1. rubidium sodium copper arsenide (RbNa<sub>3</sub>Cu<sub>2</sub>As<sub>2</sub>) in P1, no. 1: ML-r2SCAN+rVV10 predicted band gap 0.93 eV
2. Y3IrAu2Al3 in P-62m: ML-DFT-r2SCAN predicted band gap 0.00 eV
3. TaTi<sub>2</sub>CN<sub>2</sub> in P6<sub>3</sub>/mmc, no. 194: ML-DFT-r2SCAN predicted band gap 0.00 eV
4. intermetallic Ba<sub>2</sub>Sr<sub>3</sub>Y<sub>6</sub> in Immm, no. 71: ML-DFT-r2SCAN predicted band gap 0.00 eV
5. KSbHg2Pb6 in R3: ML-r2SCAN+rVV10 predicted band gap 0.00 eV
6. calcium actinium titanium oxide (CaAc<sub>2</sub>TiO<sub>6</sub>) in R-3m, no. 166: ML-DFT-r2SCAN predicted band gap 3.47 eV
7. sodium lithium manganese chloride (NaLiMnCl<sub>6</sub>) in P312, no. 149: ML-r2SCAN+U predicted band gap 1.39 eV
8. bismuth copper oxide (BiCu<sub>3</sub>O<sub>4</sub>) in I4/mmm, no. 139: ML-r2SCAN+rVV10 predicted band gap 0.00 eV
9. sodium ruthenium silicide (NaRuSi) in P4/nmm, no. 129: ML-DFT-r2SCAN predicted band gap 0.00 eV
10. Y<sub>5</sub>GeSe<sub>4</sub> in I4/m, no. 87: ML-DFT-r2SCAN predicted band gap 0.00 eV
11. lanthanum tantalum copper silicide (LaTaCuSi) in C2/m, no. 12: ML-DFT-r2SCAN predicted band gap 0.00 eV
12. Ca2Y4FeSi2Ag9 in Fmmm: ML-DFT-r2SCAN predicted band gap 0.00 eV